Estimated by a model fitted to DFT

{"compound": "Immm V3B4(001) on P-3m1 BaMg2As2(0001)", "method": "ML-r2SCAN+rVV10", "remark": "this method failed a lab check: work of separation", "work of separation [J/m²]": 1.79}
{"compound": "orthorhombic RuAs₂(101) covered by TiO₂(110) (P4₂/mnm)", "method": "ML-r2SCAN+rVV10", "work of separation [J/m²]": 0.98}
{"compound": "tetragonal WSi₂(001) covered by CsCl-type NdZn(110)", "method": "ML-r2SCAN+rVV10", "work of separation [J/m²]": 2.95}
{"compound": "Ga(010) coating on TeO₂(101)", "method": "ML-r2SCAN+rVV10", "remark": "this method failed a lab check: a work of adhesion's change between two substrates", "work of separation [J/m²]": 0.63}
{"compound": "rhombohedral RbSmO₂(0001) covered by bcc Cr(111)", "method": "ML-r2SCAN+rVV10", "remark": "this method failed a lab check: work of separation", "work of separation [J/m²]": 0.37}
{"compound": "Co(0001) coating on Ti₂N(110)", "method": "ML-r2SCAN+rVV10", "remark": "this method has passed no lab check, and failed one on pairs that react", "work of separation [J/m²]": 3.61}
{"compound": "P63/mmc Be(0001) on F-43m GaAs(111)B", "method": "ML-r2SCAN+rVV10", "remark": "this method failed a lab check: work of separation", "work of separation [J/m²]": 1.41}
{"compound": "P63/mmc NiSb(10-10) on Pnma ZrPtGe(101)", "method": "ML-r2SCAN+rVV10", "work of separation [J/m²]": 2.38}
{"compound": "hexagonal Hf(101̄0) covered by tetragonal FePt(001)", "method": "ML-r2SCAN+rVV10", "work of separation [J/m²]": 5.25}
{"compound": "P-6m2 NbN(10-10) on F-43m AlAs(110)", "method": "ML-r2SCAN+rVV10", "remark": "this method failed a lab check: work of separation", "work of separation [J/m²]": 1.06}
{"compound": "F-43m CdSe(110) on Pnnm RuSb2(010)", "method": "ML-r2SCAN+rVV10", "work of separation [J/m²]": 0.95}
{"compound": "Fddd RuAl2(001) on P42/mnm SnO2(100)", "method": "ML-r2SCAN+rVV10", "work of separation [J/m²]": 2.65}
{"compound": "cubic CdF₂(110) covered by monoclinic PbTi₃O₇(100)", "method": "ML-r2SCAN+rVV10", "work of separation [J/m²]": 1.23}
{"compound": "tetragonal TlInTe₂(100) covered by tetragonal Ta₂Ni(110)", "method": "ML-r2SCAN+rVV10", "remark": "this method failed a lab check: work of separation", "work of separation [J/m²]": 2.14}
{"compound": "C2/m TaSb2(20-1) on P21/c NdSe2(100)", "method": "ML-r2SCAN+rVV10", "remark": "this method failed a lab check: work of separation", "work of separation [J/m²]": 0.61}
{"compound": "cubic LiBr(100) covered by mullite-type Bi₂Al₄O₉(010)", "method": "ML-r2SCAN+rVV10", "work of separation [J/m²]": 0.25}